Estimates, from a fitted model

# ML-estimated elastic constant C12 of Ni0.89Rh0.11: 140 GPa